Machine-learning estimates, not calculations

silicon (Si), interstitial zirconium (Zr_i) diffusion, q=0 by estimated DFT (r2SCAN) -> migration barrier 2.18 eV
wurtzite ZnO (P63mc), Ga on Zn's site next to Re on Zn's site by estimated hybrid DFT (HSE06) -> pairing energy for (Ga_Zn-Re_Zn)²⁺ from Ga_Zn⁺ + Re_Zn⁺ (energy released on pairing) -0.48 eV